C10H26IKN2O6 (space group #2) was studied in ML-r2SCAN, where its cohesive energy including spin-orbit coupling equals 4.06 eV per atom.
Within ML-r2SCAN, CaY7Nb8Al8GaAg7 (space group #1) is found to have an interband part of Im ε(ω) at a photon energy of 0.5 eV of 66.
EuYGe8O19 (space group #115) was studied in ML-r2SCAN, where its hole density-of-states effective mass equals 9.6 m₀.
Within ML-r2SCAN, Ca2TaPt4Si3 (space group #115) is found to have a lowest plasmon frequency of 17.1 eV.